{"formula": "amorphous 26.3Ta2O5-49.6HfO2-18.8Al2O3-5.3Lu2O3 (mol%)", "xc": "ML-r²SCAN+rVV10", "remark": "a learned potential made the glass", "formation energy per atom [eV atom⁻¹]": -3.3}
{"formula": "monoclinic LuNbO4 (lutetium orthoniobate)", "sg": "C2/c, #15", "case": "point defect Cu_Nb, at the chemical potential limit most favorable to the defect", "xc": "ML-r²SCAN with HSE06 band edges", "remark": "further charges may be stable", "formation energy ΔEf with the Fermi level at the center of the bandgap [eV]": 1.1}
{"formula": "orthorhombic W2TeBr2", "sg": "Cmcm, #63", "xc": "ML-HSE06", "estimated band gap [eV]": 1.2}
{"formula": "triclinic Bi3In4S10", "sg": "P-1, #2", "xc": "ML-r²SCAN+rVV10", "remark": "without LO-TO splitting", "highest phonon wavenumber at q = 0 (without LO–TO splitting) [cm^-1]": 327}
{"formula": "monoclinic Zn6Ga12Fe2SiAs12S11", "sg": "P21/c, #14", "xc": "ML-r²SCAN+rVV10", "electron effective mass [m₀]": 5}
{"formula": "junction between BaxPb1−xHfO3 (x = 0.5) and BaxPb1−xZrO3 (x = 0.5), coherently strained to (001)-oriented SrZr0.25Hf0.75O3", "xc": "an ML model of a dielectric-dependent hybrid with spin–orbit coupling", "remark": "this method failed a lab check", "valence band offset (first layer relative to the second layer) [eV]": -0.1}
{"formula": "orthorhombic Ba4ZnO", "sg": "Cmcm, #63", "case": "(130)-oriented surface", "xc": "ML-r²SCAN", "surface energy [J/m²]": 0.3}
{"formula": "monoclinic TiPt2Zn3", "sg": "C2/m, #12", "xc": "ML-r²SCAN, quasi-harmonic to first order", "r2SCAN-calculated average linear thermal expansivity at T = 300 K [10⁻⁶/K]": 12}